# ML estimates for materials that may not exist (not first-principles results)

compound	symmetry	case	theory	result
BaSrInAu2	Cmmm, no. 65	-	ML-DFT (r2SCAN)	reflectance at a wavelength of 633 nm 59.2 %
MnZr7O16	P1, no. 1	absolute temperature 300 K	ML-DFT (r2SCAN)	Λ_median of heat-carrying phonons 31.7 nm